Crystal  Symmetry  Functional  Result
AgSbSi₂S₆  C2/c  ML-DFT (r2SCAN)  estimated change in band gap per unit volumetric strain 1.3 eV
CoBa3  P-6  ML-DFT (r2SCAN)  volume 46 Å³/atom